Rough figures, taken from calculations and perturbed at random

Compound & System & Functional & Remark & Result \\
\hline
baddeleyite-type hafnium dioxide & La$_{Hf}$-C$_{O}$ pair & approximate HSE06 & - & (2+/0) level relative to the valence band maximum 2.95 eV \\
corundum (aluminium oxide) & Ti$_{Al}$-C$_{O}$ pair & approximate HSE06 & C_O–Ti_Al(+4) may not be converged & (4+/3+) level relative to the valence band maximum 1.33 eV \\